# Output of a DFT surrogate for known or invented materials (not first-principles results)

zinc blende-structured SiC(110) with a Na(110) overlayer by ML-r²SCAN+rVV10 (remark: this method failed a lab check) -> interfacial cleavage energy 1.3 J m⁻²
Rb3NaCe2Te6 [P-1], temperature: 300 by ML-r²SCAN+rVV10 -> average lattice thermal conductivity κ_L at 300 K without isotope scattering (Boltzmann transport equation, r2SCAN) 0.8 W m-1 K-1
Ta deposited on GaAs(110) by ML-r²SCAN -> specific interfacial energy 0.4 J m⁻²
Pr3Ga20Sn5Te4Pd2 [I4/mmm] by ML-r²SCAN -> formation energy from the elements -0.4 eV atom⁻¹
MoSe2 [P63/mmc], Ta on Mo's site, in the growth that favours it most by ML-r²SCAN+rVV10 with HSE06 band edges (remark: further charges may be stable) -> formation energy ΔE_f with the Fermi level at the center of the bandgap -0.4 eV
Fe₂NbO₆Sb [Cmc2₁, no. 36] by ML-r²SCAN -> estimated band-gap energy 0.6 eV
AgF₇MnPb [P6̄2c, no. 190] by ML-HSE -> optical dielectric constant 2.9
Cr₃Ni₃O₁₄Se [I4₁/amd, no. 141] by ML-r²SCAN -> static dielectric constant 11